Q: What does ML-r²SCAN with spin–orbit coupling give for SrMnSiO5 [C2/c]?
A: The valence spin splitting is 0.0 meV.

Task: estimate the ML-r²SCAN with spin–orbit coupling result for Ac2TaTlSi2S3O6 [P-1].
Answer: valence spin splitting 0.0 meV

Q: What does ML-r²SCAN with spin–orbit coupling give for Al5Ag2BiSe10 [Ama2]?
A: The valence spin splitting is 17.6 meV.

Task: estimate the ML-r²SCAN with spin–orbit coupling result for MnGa12O19 [P6_3/mmc].
Answer: valence spin splitting 0.0 meV

Task: estimate the ML-r²SCAN with spin–orbit coupling result for C22H28N2O2S2 [C2].
Answer: valence spin splitting 0.0 meV

Task: estimate the ML-r²SCAN with spin–orbit coupling result for CuC4ONH7Cl [C2/m].
Answer: valence spin splitting 0.0 meV

Task: estimate the ML-r²SCAN with spin–orbit coupling result for Al2SiSeS4 [Imm2].
Answer: valence spin splitting 0.0 meV

Q: What does ML-r²SCAN with spin–orbit coupling give for Rb2HgCl2F2 [I4/mmm]?
A: The valence spin splitting is 0.0 meV.